At the ML-r2SCAN+rVV10 with HSE06 band edges level, a barium germanate (001) [P212121]/calcium metaniobate (010) [Pbcn] heterostructure shows an Ev(film) - Ev(substrate) of -0.10 eV.